ML-RPBE predicts that the (100) orthorhombic CdGeO3 surface (space group Pnma) has a DFT (RPBE) adsorption energy for H* of 0.0 eV.
ML-r²SCAN predicts that the (001) surface of Ba8GaSn2 (space group C2/m) has an E_vac − EF of 2.2 eV.
ML-r²SCAN gives the (0001) surface of NdAu3Ga7 (space group R-3c) a surface formation energy of 1.0 J/m^2.
ML-r²SCAN+rVV10 with HSE06 band edges gives Pd5B2 (201) on Nd2O3 (0001) (remark: this method failed a lab check; 4f levels left out) a ΦBn of 2.3 eV.
ML-r²SCAN+rVV10 predicts that the MnP-structured IrSi (010)–Co (0001) interface (remark: this method failed a lab check) has a work of separation (WoS) of 4.1 J/m^2.
ML-r²SCAN with HSE06's shift predicts that 64ZrO2-36CaO glass (mol%) (remark: a learned potential made the glass; this method failed a lab check) has an estimated Tauc-plot optical bandgap of 5.3 eV.
ML-r²SCAN gives tetragonal Ga3CoAg4 (space group I4mm) a plasma frequency ωp of 5.0 eV.
ML-HSE06 gives W at the Al position (WAl) in tetragonal Al4GeAs2Se (space group I-4) (remark: further charges may be stable) a charge-state transition level (-/0) referenced to the VBM of 1.6 eV.
ML-r²SCAN+rVV10 with HSE06 band edges gives A15 W (111) on GdVO4 (100) (remark: this method failed a lab check; 4f levels left out) a ΦBn of 0.5 eV.
ML-r²SCAN+rVV10 gives an AlInP2 (112) [zincblende (110)]/CuGaS2 (110) stack (remark: this method failed a lab check) a work of interfacial separation of 1.5 J/m^2.
ML-r²SCAN gives the (201) orthorhombic CaSrBN2F surface (space group Pnma) (from the bulk band edges) an ionization energy of 3.9 eV.
ML-r²SCAN predicts that the (11-20) cubic TaAlPb2O6 surface (space group Fm-3m) has an ionization energy of 6.3 eV.